Fr<sub>2</sub>SbI (space group I4mm, tetragonal)
functional: ML-r2SCAN+rVV10
modulus of elasticity in shear: 4.0 GPa